Machine-learning estimates, not calculations

formula & method & remark & work of separation [J m-2] \\
\hline
hexagonal TiB$_2$(10-11) grown on hexagonal Mg(0001) & ML-predicted r2SCAN+rVV10 & - & 2.25 \\
I4/m Nb5Se4(100) on R-3m Sr2NI(0001) & ML-predicted r2SCAN+rVV10 & this method failed a lab check: work of separation & 0.52 \\
P63/mmc BN(0001) on Pnnm RuSb2(010) & ML-predicted r2SCAN+rVV10 & - & 0.35 \\
cubic ZrIr$_3$(100) grown on cubic ZrRh$_3$(100) & ML-predicted r2SCAN+rVV10 & - & 6.56 \\
Fd-3m MgCu2(110) on Fd-3m Bi2Ru2O7(100) & ML-predicted r2SCAN+rVV10 & - & 2.83 \\
cubic CdSe(111)A grown on tetragonal FeGa$_3$(111) & ML-predicted r2SCAN+rVV10 & - & 1.19 \\
Fd-3m ZrMo2(100) on P63/mmc SrCuAs(10-10) & ML-predicted r2SCAN+rVV10 & this method failed a lab check: work of separation & 2.37 \\
tetragonal CuAu(101) grown on hexagonal Mg(0001) & ML-predicted r2SCAN+rVV10 & - & 2.34 \\
tetragonal V$_3$B$_2$(100) grown on cubic NiAl(110) & ML-predicted r2SCAN+rVV10 & - & 3.92 \\
Fe(110)/Sr-terminated orthorhombic perovskite-structured SrHfO$_3$(101) & ML-predicted r2SCAN+rVV10 & this method failed a lab check: a work of adhesion's change between two substrates & 1.19 \\
Fd-3m Lu2Sn2O7(110) on Fd-3m Gd2Sn2O7(110) & ML-predicted r2SCAN+rVV10 & - & 2.99 \\
orthorhombic Ag$_3$Sn(001) grown on trigonal CaMg$_2$Bi$_2$(10-11) & ML-predicted r2SCAN+rVV10 & this method failed a lab check: work of separation & 0.75 \\
Ru(0001)/wurtzite-structured GaN(10−10) & ML-predicted r2SCAN+rVV10 & this method failed its lab check & 2.57 \\
hexagonal Sm(0001) grown on orthorhombic Ni$_2$Ge(100) & ML-predicted r2SCAN+rVV10 & - & 3.2 \\
Sb(0001)/TaN-terminated TaN(10−11) (tungsten carbide type) & ML-predicted r2SCAN+rVV10 & this method has passed no lab check, and failed one on pairs that react & 1.47 \\
ε-ZnO$_2$H$_2$(001) grown on orthorhombic SrCaSi(100) & ML-predicted r2SCAN+rVV10 & - & 2.17 \\
cubic CoAl(100) grown on pyrite-type PdAs$_2$(100) & ML-predicted r2SCAN+rVV10 & - & 3.47 \\
P63/mmc RhTe(10-10) on Pm-3m Ti3AlC(100) & ML-predicted r2SCAN+rVV10 & - & 2.46 \\
trigonal SiTe$_2$(10-10) grown on CrB-type TaB(111) & ML-predicted r2SCAN+rVV10 & - & 2.35 \\
trigonal Ho$_2$O$_2$Se(0001) grown on CaFe2O4-type SrIn$_2$O$_4$(101) & ML-predicted r2SCAN+rVV10 & - & 1.07 \\
orthorhombic Ru$_5$Si$_3$(010) grown on orthorhombic SrCO$_3$(101) & ML-predicted r2SCAN+rVV10 & this method failed a lab check: work of separation & 0.72 \\
hexagonal Ta$_2$GaC(0001) grown on orthorhombic MoO$_3$(100) & ML-predicted r2SCAN+rVV10 & this method failed a lab check: work of separation & 3.44 \\
orthorhombic NbB(010) grown on orthorhombic SrH$_2$(011) & ML-predicted r2SCAN+rVV10 & this method failed a lab check: work of separation & 1.89 \\
orthorhombic ScGe$_2$(021) grown on fcc Pt(110) & ML-predicted r2SCAN+rVV10 & - & 4.22 \\
Cr(110)/fluorite-structured CdF$_2$(111) & ML-predicted r2SCAN+rVV10 & this method failed a lab check: a work of adhesion's change between two substrates & 1.74 \\
P4/nmm SmSF(001) on C2/m AlNbO4(20-1) & ML-predicted r2SCAN+rVV10 & - & 0.51 \\
P4/mmm TiAlN2(001) [rock salt (100)] on Fm-3m NaCl(110) & ML-predicted r2SCAN+rVV10 & this method failed a lab check: work of separation & 0.57 \\
fcc Pd(100) grown on half-Heusler LiAlGe(110) & ML-predicted r2SCAN+rVV10 & this method failed a lab check: work of separation & 3.62 \\
rhombohedral Ba$_2$PCl(0001) grown on orthorhombic BaCu$_2$Se$_2$(001) & ML-predicted r2SCAN+rVV10 & - & 0.79 \\
Fm-3m KBr(100) on Fm-3m Cs2ZrCl6(100) & ML-predicted r2SCAN+rVV10 & - & 0.16 \\
P4/mmm TiAl(101) on R-3 BaSnF6(11-20) & ML-predicted r2SCAN+rVV10 & this method failed a lab check: work of separation & 1.12 \\
tetragonal Ta$_5$Ge$_3$(110) grown on monoclinic InTaO$_4$(010) & ML-predicted r2SCAN+rVV10 & this method failed a lab check: work of separation & 2.65 \\